Task: estimate the ML-r²SCAN result for Ti3Ni3AgPd5 in Pm, no. 6.
Answer: transverse sound speed 2.74 km/s